However they are worded, all statements below give machine-learned estimates of the named method's results, not calculations or measurements. Some random noise has been added.

ML-r2SCAN | one Zn atom in place of a host Si atom at the Si(001) face beneath a layer of amorphous Tb2O3 (remark: an idealized interface; a learned potential made the glass) | minimum segregation energy (interface minus semiconductor interior, at the most favourable site) | -1.0 eV
This section concerns Ru at an interstitial site at the ScSi/Si(111) interface (remark: an idealized interface), whose best-site segregation energy in ML-r2SCAN is -2.1 eV.
For a system consisting of one Bi atom in place of a host P atom next to In at a site normally held by Ga in zinc-blende GaP (remark: all defects neutral), the ML-HSE06 pairwise binding energy is 0.35 eV.
For a system consisting of Li substituting for Hf and Ni on the Hf sublattice on neighbouring sites in polar orthorhombic HfO2, the ML-HSE06 binding energy (cost of moving the two defects far apart, all species neutral) is about 0.7 eV.
Within ML-r2SCAN, the energy of segregation (dopant at the optimal interface site minus dopant in the semiconductor) for the HfGe/Si(110) heterointerface hosting an extra N atom between lattice sites (remark: an idealized interface) comes to -2.3 eV.
